Surrogate-model predictions for known or invented materials (not simulated directly):

ML-r2SCAN run on ZrGe2 in Cmcm, (111) surface finished: vacuum work function = 4.18 eV
ML-r2SCAN run on Ir₂NSb(118) surface in #139 finished: vacuum work function = 4.62 eV
ML-r2SCAN run on ScNiIn₄(111) surface in #63 finished: vacuum work function = 4.10 eV
ML-r2SCAN run on TiAg(001) surface in #129 finished: vacuum work function = 3.86 eV